1. ScK₂Bi₂O₄S₂ [No. 139]: ML-r2SCAN+rVV10 hydrostatic bulk modulus 52 GPa
2. Hf₂Ca₃O₇ [No. 36]: ML-r²SCAN hydrostatic bulk modulus 148 GPa
3. Ni₂₁Cu₇DyCeS₃₁ [No. 194]: ML-r²SCAN hydrostatic bulk modulus 103 GPa
4. Pt₃SnGd₈O₁₆ [No. 167]: ML-r²SCAN hydrostatic bulk modulus 144 GPa
5. Co₂BaSb₂O₈ [No. 148]: ML-r2SCAN+U hydrostatic bulk modulus 61 GPa
6. Ir₂Ag₃Cr [No. 65]: ML-r²SCAN hydrostatic bulk modulus 160 GPa
7. Cr4GaAl [P4/mmm]: ML-r²SCAN hydrostatic bulk modulus 106 GPa
8. In₂Sn₂PtMgZr₂ [No. 115]: ML-r²SCAN hydrostatic bulk modulus 95 GPa
9. ZrGa4N [C2/c]: ML-r²SCAN hydrostatic bulk modulus 90 GPa
10. HfSr₅S₆ [No. 12]: ML-r2SCAN+rVV10 hydrostatic bulk modulus 63 GPa
11. AgCuPdIn₃Y₃ [No. 174]: ML-r²SCAN hydrostatic bulk modulus 84 GPa
12. ordered LiZn₃.₅Cd₀.₅Ge₄As₇ [No. 111]: ML-r²SCAN hydrostatic bulk modulus 63 GPa